# Estimates from a network trained on simulations for possibly hypothetical materials (not first-principles results)

In0.125Ga0.875As0.1875P0.8125–InxGa1−xP (x = 0.3125) heterointerface, (001) orientation, at the in-plane lattice constant of GaAs by ML-HSE06+SOC (remark: this method failed a lab check) → electron barrier from the first layer into the second 0.0 eV
RaCo2Ir2 (space group Fddd) by ML-DFT (r2SCAN) → formation energy 0.0 eV per atom
LuRu/a-Al2O3 interface by ML-DFT (r2SCAN) (remark: a learned potential made the glass; this method failed a lab check) → effective work function 3.5 eV
Mg2MoNa3O6 (space group C2/m) by ML-r2SCAN+U → hole mass 15 m_e
Al0.6875Ga0.3125As0.75P0.25/In0.625Al0.375P on GaAs(001) by ML-HSE06+SOC (remark: this method failed a lab check) → electron barrier from the first layer into the second 0.1 eV
Hg2Se4Sn (space group I-4), at T = 300 K by ML-r2SCAN+rVV10 → isotopically pure lattice thermal conductivity 1.0 W/(m K)
BaY/a-ZrO2 interface, with 4.5 O/nm² at the interface by ML-DFT (r2SCAN) (remark: a learned potential made the glass; this method failed a lab check) → effective work function 3.5 eV
Au(111)/LaCrO3(100) junction by ML-r2SCAN+rVV10 (remark: this method failed a lab check) → work of separation 1.0 J/m²